# Properties predicted by machine learning for possibly hypothetical materials

When amorphous Zn18Se82 is calculated with ML-r²SCAN+rVV10 (remark: a learned potential made the glass), the material density is 4.43 g/cm3.
We ran ML-HSE06 hybrid DFT on the O vacancy (VO) in ErY7O12 in C2/c, monoclinic (remark: further charges may be stable; 4f levels left out) and found that its (+1/0) charge transition level above the VBM is 4.17 eV.
When MgNb2O6 (010) (Pbcn) on a CuInS2 (101) (I-42d) substrate is calculated with ML-r²SCAN+rVV10 with HSE06 band edges, the valence-band offset (MgNb2O6 minus CuInS2) is -2.98 eV.
When the Ca (001)/SrO-ended cubic perovskite-type SrTiO3 (001) interface is calculated with ML-r²SCAN+rVV10 (remark: this method failed a lab check), the separation work is 1.20 J/m2.
When the Al vacancy (VAl) in Al2Se3 in R-3c, rhombohedral is calculated with ML-r²SCAN with HSE06 band edges (remark: further charges may be stable), the (0/-1) charge transition level above the VBM is 0.39 eV.
When amorphous Ga–As–Se–S (5 at.% Ga, 29 at.% As, 15 at.% Se and 51 at.% S) is calculated with ML-r²SCAN+D3 (remark: a learned potential made the glass), the estimated band gap excluding tail states is 1.81 eV.
When amorphous Si0.56Al0.16Ge0.15Sc0.13Ox is calculated with ML-r²SCAN+rVV10 (remark: a learned potential made the glass), the elastic modulus (E) is 71 GPa.
When KCdNi2(BO3)2F(0001) surface in P-31c, trigonal (from the bulk band edges) is calculated with ML-HSE06 hybrid DFT, the ionisation energy is 5.36 eV.